Properties predicted by machine learning for possibly hypothetical materials (not simulated directly)

ML-r2SCAN+rVV10 run on Ba6As2NS in No. 14 finished: magnetic moment = 0.100 Bohr magnetons per atom